Estimated by a model fitted to DFT

alpha-Al2O3 in #167, substitutional In impurity at the Al site complexed with a Co interstitial defect (In(Al)–Co(i))
functional: ML-estimated hybrid DFT (HSE06)
remark: shallow levels aren't counted
(-2/-3) defect level above the top of the valence band: 8.07 eV

fcc Ag, diffusion of the Ta(Ag)-V(Ag) complex
functional: ML-DFT (r2SCAN)
migration barrier: 0.67 eV

3C-GaP, substitutional Cl impurity at the P site complexed with a substitutional Mg impurity at the Ga site (ClP–MgGa)
functional: ML-predicted hybrid DFT (HSE06)
association energy for E_F at the CBM (positive if bound): 0.65 eV

β-Ga2O3, substitutional Sn impurity at the Ga site complexed with a Mn interstitial defect (Sn(Ga)–Mn(i))
functional: ML-hybrid DFT (HSE06)
remark: shallow levels aren't counted
(+4/+3) defect level below the bottom of the conduction band: 3.17 eV

diamond-cubic Ge in Fd-3m, Mn on Ge's site next to S on Ge's site
functional: ML-hybrid DFT (HSE06)
remark: shallow levels aren't counted
(0/-1) defect level above the top of the valence band: 0.65 eV

2H-WS2 in #194, S-site vacancy complexed with a vanadium interstitial defect
functional: ML-estimated hybrid DFT (HSE06)
association energy for V(S)′ + vanadium(i)^× ⇌ (V(S)-vanadium(i))′ (positive if bound): 1.82 eV

alpha-quartz SiO2 in P3221, vacancy of Si next to interstitial F
functional: ML-estimated hybrid DFT (HSE06)
remark: shallow levels aren't counted
(+1/0) defect level above the top of the valence band: 1.54 eV

GaN in P63mc, Cr migration by the interstitial mechanism, wurtzite, charge +4
functional: estimated DFT (r2SCAN)
migration barrier: 1.91 eV